## FeSi2 (Cmce), Al on Si's site
ML-r2SCAN with HSE06 band edges results
remark: further charges may be stable
acceptor ionization energy (0/-): 0.13 eV